Output of a DFT surrogate for possibly hypothetical materials (not simulated directly)

K₂Cu₃Se₃ (11-22) (space group P6₃/mcm) by ML-r2SCAN+rVV10 => work function 3.89 eV
KFe₂Te₃ (space group Cmcm) by ML-r2SCAN and HSE06 => static permittivity 13.2
Pnma TiSi (210) deposited on P-3m1 AgScSe₂ (10-10), fit 2 by ML-r2SCAN+rVV10 (remark: this method failed a lab check) => work of separation 1.21 J/m²
amorphous Ge39Ta16Te45 by ML-r2SCAN with HSE06's shift (remark: a learned potential made the glass; this method failed a lab check) => predicted Tauc gap 0.83 eV
SrMgAl₂ (space group R-3m) by ML-r²SCAN => shear modulus 30.9 GPa
amorphous Ge₁₈Si₁₁Te₄₂Se₂₉ by an ML model of a learned potential => density 4.49 g/cm³
ZnGeAs2 (space group I-42d), (112) surface by ML-r2SCAN+rVV10 => surface energy 0.91 J/m²
CdS (0001) with a MnNi₃ overlayer by ML-r²SCAN => interface energy 1.37 J/m²
Al₅C₃N (11-20) (space group P6₃mc), from the bulk band edges by ML-HSE06 => ionization potential 4.64 eV
ordered Mg₀.₅Cd₀.₅Se (space group P-4m2), Se_Cd by ML-r2SCAN+rVV10 with HSE06 band edges (remark: further charges may be stable) => transition level above valence band (0/-1) 1.97 eV
VCu₃B₄ (space group Pmmn) by ML-r²SCAN => bulk modulus 228 GPa
ordered Hg₀.₅Zn₀.₅S (space group Pnma), Vac_S⁰, S-rich by ML-r2SCAN+rVV10 => defect formation energy 1.55 eV
Cr (110) coating on O-terminated delafossite-structured PdCoO₂ (0001) by ML-r2SCAN+rVV10 (remark: this method failed a lab check) => work of separation 4.27 J/m²
C₄H₅N (space group P2₁2₁2₁) by ML-r2SCAN+rVV10 => energy of formation -0.03 eV per atom
3C-SiC (100) with a WSi₂ overlayer by ML-r2SCAN with HSE06 band edges (remark: this method failed a lab check) => electron barrier 0.52 eV
Mg2Au2Sn (space group Immm) by ML-r²SCAN => plasma frequency 6.68 eV
Ir(001) on LaInO3(100) (orthorhombic perovskite structure) by ML-r2SCAN+rVV10 with HSE06 band edges => electron barrier 1.76 eV
Th₂Cr₃NiC₃ (space group F-43m) by ML-r²SCAN => predicted band gap 0.00 eV
Au₄GeS₄ (010) (space group P2₁/c) by ML-r²SCAN => adsorption energy of OOH by r2SCAN 4.27 eV
Rh₈ZnSi₃ (space group Pm) by ML-r²SCAN => bulk modulus 232 GPa
TiCu₃₃Te₄As₁₀ (space group P3m1) by ML-r²SCAN => plasma frequency 2.24 eV
C2/m TaAs₂ (100) on top of P4mm BaTiO₃ (100) by ML-r2SCAN+rVV10 with HSE06 band edges (remark: this method failed a lab check) => electron barrier 0.22 eV
Ba4Y6Cu2Sn3Se20 (space group Pnnm) by ML-r2SCANh => static permittivity 15.3
FeCo₇Ir₂₁Pd₅ (space group P2₁/m) by ML-PBEsol+SOC => resistivity at 300 K 44.9 μΩ cm
P12H16Cl2O4Mo2 (space group P21) by ML-r2SCAN+rVV10 => mean electron mass 6.8 electron masses
Bi(0001) on BaO-ended BaZrO3(001) (cubic perovskite structure) by ML-r2SCAN+rVV10 (remark: this method failed a lab check) => work of separation 0.32 J/m²
Ba₂MgTe₃ (101) (space group Pnma) by ML-r2SCAN+rVV10 => ionization potential 4.27 eV
amorphous Se80W16Mg4 oxide by ML-r²SCAN (remark: a learned potential made the glass) => static dielectric constant 11.0
amorphous Sr0.7Nb0.3O1.45 on GaP by ML-r2SCAN with hybrid band edges (remark: a learned potential made the glass; this method failed a lab check) => electron barrier 0.94 eV
BiAlCr₂S₆ (space group R3) by ML-HSE06 => predicted band gap 1.55 eV
Pnma TiB(101) on Cmcm InVO4(112) by ML-r2SCAN+rVV10 (remark: this method failed a lab check) => work of separation 3.52 J/m²
I-4 Ni3P(100) on I41/amd YPO4(110) by ML-r2SCAN+rVV10 with HSE06 band edges (remark: this method failed a lab check) => electron barrier 3.32 eV